# Values estimated by a neural network for known or invented materials

| Compound | Space group | Functional | Remark | Result |
|---|---|---|---|---|
| a-SiO₂/a-HfO₂ heterostructure with a ternary oxide interlayer of 75 cation% Nb and 25 cation% Ga | - | ML-r²SCAN | a learned potential made the glass; this method failed a lab check; the HfO2 is largely crystalline | gate threshold voltage shift -0.093 V |
| NaSbO3/Sr0.5Ca0.5TiO3 on LSAT(001) | - | an ML model of a dielectric-dependent hybrid + spin-orbit coupling | this method failed a lab check | ΔEv (first layer relative to the second layer) -1.12 eV |
| ZnSO₃ | Pnma | ML-HSE06 | - | predicted E_gap 5.57 eV |
| 39.9B₂O₃-49TeO₂-11.2MgO glass (mol%) | - | ML-r2SCAN+rVV10 | a learned potential made the glass | ΔE_form -1.96 eV atom⁻¹ |